Predictions of a model fitted to DFT for possibly hypothetical materials (not simulated directly)

With ML-r2SCAN+rVV10, we obtain for Ni2CuC15 (I-4, no. 82) an estimated energy band gap of 0.0 eV. Calculations on SrLaLiTe2S (Cmcm) with ML-r2SCAN+rVV10 yield an E_form of -1.9 eV per atom. Calculations on Sn21.1Lu10Al4.7O64.2 glass with ML-r2SCAN+rVV10 (remark: a learned potential made the glass) yield an elastic modulus of 127 GPa. Calculations on the (010) facet of scandium vanadate (ScVO4) (P2/c, no. 13) with ML-r²SCAN yield an E_surf of 0.7 J m⁻². Calculations on FeZn on amorphous SiO2 with ML-r²SCAN (remark: a learned potential made the glass; this method failed a lab check) yield an effective work function of the metal on the dielectric of 3.9 eV. Calculations on a neutral Si vacancy in YPd2Si (Pnma) (Si-rich) with ML-r²SCAN yield a defect formation enthalpy ΔH_f of 2.4 eV. With ML-r2SCAN+rVV10, we obtain for HfSe2 monolayer on a VTe2 electrode an ideal work of separation (unrelaxed) of 0.3 J m⁻². With ML-HSE, we obtain for Pb5H9NO2 (C2, no. 5) an estimated energy band gap of 1.7 eV. Calculations on Sc4ZrSe3S3 (Immm, no. 71) with ML-HSE yield an estimated energy band gap of 0.0 eV. With ML-r2SCAN+U, we obtain for a neutral oxygen vacancy defect in lithium orthotantalate (Li3TaO4) (I-42m, no. 121) (O-rich chemical potentials) a defect formation enthalpy ΔH_f of 6.4 eV. Calculations on AcLi2O4 (P-1) with ML-r²SCAN yield a CBM effective mass of 1.8 m_0. With ML-r²SCAN, we obtain for C21H24O8S2 (P1, no. 1) a CBM effective mass of 9 m_0. With ML-r2SCAN+rVV10 with HSE06 band edges, we obtain for In(101) on LaGaO3(120) (orthorhombic perovskite structure) an electron Schottky barrier of 2.0 eV. Calculations on Mn16PdBi15O64 (Imm2, no. 44) with ML-HSE yield an estimated energy band gap of 1.2 eV. Calculations on zinc antimonate (ZnSb2O6) (P42/mnm, no. 136) with ML-r²SCAN yield a static k value of 11. Calculations on Bi3InNa2K6Br4Cl12 (P21/c, no. 14) with ML-r2SCAN+U and HSE06 yield a static k value of 11.